| Formula | Space group | Theory | ρ(300 K) [micro-ohm cm] |
|---|---|---|---|
| Ba3Mn8Co24Ni12Pd4 | P1 | ML-PBEsol+SOC | 32.6 |
| Tm2Ni2Si | Pmmn, No. 59 | ML-r2SCAN | 38.8 |
| Ba2RhInN | P4/mmm | ML-PBEsol+SOC | 29.8 |
| Y5RhCu9 | Imm2, No. 44 | ML-r2SCAN | 37.2 |